We used a machine-learned model to estimate what the named method would give for every value below; these are not calculations or measurements. Some random noise has been added.

For one Sc atom in an interstitial position at the junction of ErAu and SiGe(110) (remark: an idealized interface), the interface segregation energy (lowest-energy interface site minus semiconductor bulk site) expected from surrogate r2SCAN is -2.46 eV.
Modelling one S atom in an interstitial position at the interface between VPd3 and SiGe(001) (remark: an idealized interface) with surrogate r2SCAN, one finds that the interfacial dopant segregation energy is -2.3 eV.
Surrogate r2SCAN puts the segregation energy (final minus initial energy as the dopant leaves the semiconductor interior for the best interface site) for Ru at an interstitial site at the interface that Ge(001) forms with YGa6 (remark: an idealized interface) at about -1.9 eV.
For reference, the surrogate r2SCAN best-site segregation energy for one Cu atom in an interstitial position at the interface of Pt2Si on Si(111) (remark: an idealized interface) is -1.05 eV.
With the surrogate r2SCAN functional, the segregation energy for the La/Ge(111) heterointerface hosting P substituting for Ge (remark: an idealized interface) works out to about -2.93 eV.
We consider Se substituting for Si sitting between the LaH2 film and the Si(111) surface (remark: an idealized interface), for which the surrogate r2SCAN segregation energy (final minus initial energy as the dopant leaves the semiconductor interior for the best interface site) is -1.8 eV.
Our surrogate r2SCAN estimate of the bulk-to-interface segregation energy for the CoSi/SiGe(001) interface with a single Pd interstitial (remark: an idealized interface) is -1.5 eV.
For reference, the surrogate r2SCAN segregation energy (final minus initial energy as the dopant leaves the semiconductor interior for the best interface site) for interstitial Hf at the boundary between SiGe(001) and a film of W (remark: an idealized interface) is -3.1 eV.
For reference, the surrogate r2SCAN dopant segregation energy (best interface site relative to the semiconductor interior, negative if the interface is preferred) for the Zr5Ge3 (Mn5Si3 type)/Si(001) heterointerface hosting an interstitial W atom (remark: an idealized interface) is -2.7 eV.
Surrogate r2SCAN | substitutional B at the Ge(111) face beneath a layer of Pd2Si (Fe2P type) (remark: an idealized interface) | segregation energy (dopant energy at the best interface site minus that inside the semiconductor) | about -0.63 eV
Within surrogate r2SCAN, the segregation energy (energy change on moving the dopant from inside the semiconductor to its most stable interface site) for substitutional Ga at the interface of Si(110) with an overlayer of Yb (fcc) (remark: an idealized interface) comes to -1.2 eV.
System: one Sn atom in place of a host Si atom in the interfacial region of Pt2Si (ThH2 type)/Si(110) (remark: an idealized interface); functional: surrogate r2SCAN; bulk-to-interface transfer energy (dopant energy at the best interface site minus that in the semiconductor): -0.3 eV.
Our surrogate r2SCAN estimate of the segregation energy per dopant atom for the Sc_i defect located at the Ge(110)/YSi boundary (remark: an idealized interface) is -2.0 eV.
Within the surrogate r2SCAN approximation, the segregation energy (negative when the best interface site is more stable than a site inside the semiconductor) for interstitial H at an interface site in the CaSi (CrB type)/Si(110) stack (remark: an idealized interface) takes the value -1.58 eV.
Entry for NbSi2 (CrSi2 type) on Ge(110) with substitutional Ga at the interface (remark: an idealized interface): surrogate r2SCAN segregation energy per atom (most stable interface position minus a position inside the semiconductor) = -0.4 eV.
The segregation energy (energy change on moving the dopant from inside the semiconductor to its most stable interface site) obtained with surrogate r2SCAN for the Zn_i defect located at the Si(111)/Mo3P boundary (remark: an idealized interface) is -1.8 eV.
If surrogate r2SCAN is used for an extra Zr atom between lattice sites at the boundary between Si(001) and a film of Zr3In (remark: an idealized interface), the resulting best-site segregation energy (interface minus semiconductor interior) is -2.84 eV.
